Estimates, from a fitted model

# ML-estimated atomic volume Ω [Å³]
F6K2Th 15.72
Cs4ThS4O16 18.34
Co2SnU2 18.41
Th0.6As0.4TlCuSe3 25.9
C4O10P6U3 18.12
Po2SnU 31.4
F7Rb3Th 19.66
AsC2U2 16.47
Cd7U6 24.2
I4/mmm ThRu0.3Os1.7Ge2 18.00